Estimates for ideal, clean interfaces

Formula; Method; Work of separation [J/m²]
palladium monosilicide (101) with an actinium(111) overlayer; surrogate r2SCAN+rVV10; 2.59
molybdenum monoboride (001) with a TiTc(110) overlayer; surrogate r2SCAN+rVV10; 5.49